| formula | theory | Schottky barrier height for electrons [eV] |
|---|---|---|
| Re(0001) on an orthorhombic perovskite-type LaInO₃(010) substrate | ML-r2SCAN+rVV10 with HSE06 band edges | 1.55 |
| Ta(110) on a Sn-terminated orthorhombic perovskite-type SrSnO₃(010) substrate | ML-r2SCAN+rVV10 with HSE06 band edges | 0.15 |
| Pb(111) on BaO-ended BaSnO3(001) (cubic perovskite structure) | ML-r2SCAN+rVV10 with HSE06 band edges | -0.13 |
| Ni(111) on a fluorite-type BaF₂(111) substrate | ML-r2SCAN+rVV10 with HSE06 band edges | 3.40 |
| Rh(001) on a β-NaFeO2-type LiGaO₂(010) substrate | ML-r2SCAN+rVV10 with HSE06 band edges | 1.86 |
| Ir(111) on BaO-ended BaZrO3(001) (cubic perovskite structure) | ML-r2SCAN+rVV10 with HSE06 band edges | 2.52 |
| Ir(001) on a wurtzite-type GaN(101̄0) substrate | ML-r2SCAN+rVV10 with HSE06 band edges | 1.65 |
| W(110) on a ZrO₂(001) (baddeleyite type) substrate | ML-r2SCAN+rVV10 with HSE06 band edges | 1.25 |
| Rh(001) on a K-terminated cubic perovskite-type KMgF₃(001) substrate | ML-r2SCAN+rVV10 with HSE06 band edges | 5.71 |
| W(110) on La2O3(0001) (A-type sesquioxide structure) | ML-r2SCAN+rVV10 with HSE06 band edges | 1.45 |
| NiAl(110) on a β-NaFeO2-type LiGaO₂(100) substrate | ML-r2SCAN+rVV10 with HSE06 band edges | 1.42 |
| Au(001) on a zircon-type ScPO₄(100) substrate | ML-r2SCAN+rVV10 with HSE06 band edges | 2.48 |
| CoAl(110) on Sn-ended SrSnO3(010) (orthorhombic perovskite structure) | ML-r2SCAN+rVV10 with HSE06 band edges | 0.57 |
| Nb(110) on an orthorhombic perovskite-type LaInO₃(010) substrate | ML-r2SCAN+rVV10 with HSE06 band edges | 0.99 |
| CoAl(110) on a Zr-terminated orthorhombic perovskite-type SrZrO₃(101) substrate | ML-r2SCAN+rVV10 with HSE06 band edges | 2.04 |
| Cu(111) on a SnO2-terminated cubic perovskite-type BaSnO₃(001) substrate | ML-r2SCAN+rVV10 with HSE06 band edges | 0.03 |
| Bi(0001) on Y2O3(110) (bixbyite structure) | ML-r2SCAN+rVV10 with HSE06 band edges | 3.09 |
| Rh(001) on a SiC(112̄0) (4H type) substrate | ML-r2SCAN+rVV10 with HSE06 band edges | 1.79 |
| Co(0001) on GaN(10−10) (wurtzite structure) | ML-r2SCAN+rVV10 with HSE06 band edges | 1.33 |
| Rh(001) on a scheelite-type PbWO₄(101) substrate | ML-r2SCAN+rVV10 with HSE06 band edges | 2.18 |
| Pt(111) on an antifluorite-type Na₂O(111) substrate | ML-r2SCAN+rVV10 with HSE06 band edges | 2.66 |
| Ni(111) on a spinel-type MgAl₂O₄(001) substrate | ML-r2SCAN+rVV10 with HSE06 band edges | 3.33 |
| Ni(111) on an antifluorite-type Li₂O(111) substrate | ML-r2SCAN+rVV10 with HSE06 band edges | 5.03 |
| Ru(0001) on La2SiO5(100) (X1 oxyorthosilicate structure) | ML-r2SCAN+rVV10 with HSE06 band edges | 2.78 |
| Pt(111) on a rock salt-type NaCl(001) substrate | ML-r2SCAN+rVV10 with HSE06 band edges | 3.78 |
| Mo(110) on an orthorhombic perovskite-type YAlO₃(100) substrate | ML-r2SCAN+rVV10 with HSE06 band edges | 2.87 |
| Ir(001) on YF3(111) (β-YF3 structure) | ML-r2SCAN+rVV10 with HSE06 band edges | 4.84 |
| Au(001) on ZnWO4(010) (wolframite structure) | ML-r2SCAN+rVV10 with HSE06 band edges | 1.16 |
| CuPd(110) on a cuprite-type Cu₂O(111) substrate | ML-r2SCAN+rVV10 with HSE06 band edges | 1.08 |
| Tl(0001) on a K2NiF4-type Sr₂TiO₄(001) substrate | ML-r2SCAN+rVV10 with HSE06 band edges | 0.93 |
| Zr(0001) on an orthorhombic perovskite-type YAlO₃(100) substrate | ML-r2SCAN+rVV10 with HSE06 band edges | 2.47 |
| Bi(0001) on a bismite-type Bi₂O₃(010) substrate | ML-r2SCAN+rVV10 with HSE06 band edges | 1.39 |